Predictions of a model fitted to DFT for materials that may not exist:

compound & space group & functional & remark & result \\
\hline
IrZn$_8$Ga$_2$ & C2/m & ML-r2SCAN & - & plasma energy 5.25 eV \\
melt-quenched amorphous La$_{0.64}$Ba$_{0.36}$O$_{1.32}$ & - & ML-r2SCAN with HSE06's shift & a learned potential made the glass; this method failed a lab check & estimated optical band gap (Tauc) 4.37 eV \\